ML-r2SCAN gives Mo₇₈Ti₂₂ metallic glass (at.%) (remark: a learned potential made the glass) a density ρ of 8.77 g/cc.
ML-r2SCAN+rVV10 predicts that Si2S7 (space group P21/c) has an effective mass of holes of 2.75 mₑ.
ML-HSE06 gives amorphous Si49Ti29Sc22 oxynitride with 12% N (remark: a learned potential made the glass) a predicted E_gap (incl. tail states) of 3.71 eV.
ML-r2SCAN+rVV10 with HSE06 band edges predicts that monolayer SnS on NiSi2(110) (remark: this method failed a lab check) has an electron injection barrier of 1.14 eV.
ML-r2SCAN predicts that orthorhombic TiRh₆In₅(131) (space group Cmmm) has a WF of 4.59 eV.
ML-r2SCAN+rVV10 gives CuPN₂(101) (I4̄2d) covered by MoS₂(0001) (P6₃/mmc) (remark: this method failed a lab check) a separation work of 0.58 J m-2.
ML-r2SCAN predicts that crystalline W3Os on amorphous HfSiO4 (remark: a learned potential made the glass; this method failed a lab check) has an EWF of 4.57 eV.
ML-r2SCAN gives cubic Rb₂₄H₄₀Pd₇Pt (space group I2₁3) an electron effective mass of 2.64 mₑ.